Machine-learning estimates, not calculations

Q: What does ML-predicted r²SCAN+rVV10 give for Pm-3m YZn(100) grown on Im-3m Na(111)?
A: The work of separation is 1.16 J/m².

Q: What does ML-predicted r²SCAN+rVV10 give for Fm-3m Rh(111) on C2/m Gd3BiO3(20-1) (remark: this method failed a lab check: work of separation)?
A: The work of separation is 3.2 J/m².